monoclinic Sr<sub>2</sub>PtGe<sub>2</sub> (C2/m, No. 12) by ML-r2SCAN => reflectance (dip in reflectance) 37.7 %
orthorhombic SrLaSi<sub>3</sub> (Cmcm, No. 63) by ML-r2SCAN => reflectance (dip in reflectance) 35.8 %